# Machine-learning estimates for possibly hypothetical materials

monoclinic Cd$_{2}$PdSn$_{2}$O$_{8}$ (No. 12), absolute temperature 300 K by ML-DFT (r2SCAN) => isotope-pure lattice thermal conductivity (LTC) 9.4 W/(m K)
CeMg (P4/mmm) by ML-DFT (PBEsol) => predicted energy band gap 0.00 eV
C5H8O4 (C2/c) by ML-r²SCAN+rVV10 => hole effective mass 6.7 m_0
glassy BNbBaO$_{x}$ (B:Nb:Ba = 42:37:21) by ML-r²SCAN+rVV10 (remark: a learned potential made the glass) => modulus of elasticity 49.4 GPa
Y3NTe3 (Imm2), Br on Te's site by ML-r²SCAN+rVV10 with HSE06 band edges (remark: further charges may be stable) => transition level ε(+1/0) measured from the VBM 1.43 eV
CuAl4As3TeSe (Imm2) by ML-DFT (r2SCAN) => shear modulus G 37.0 GPa
tetragonal YSi$_{2}$(001) on a half-Heusler TaRuSb(100) substrate by ML-r²SCAN+rVV10 with HSE06 band edges (remark: this method failed a lab check) => n-type barrier height 0.42 eV
monolayer InSe on Os(0001) by ML-r²SCAN+rVV10 with HSE06 band edges (remark: this method failed a lab check) => n-type barrier height 0.74 eV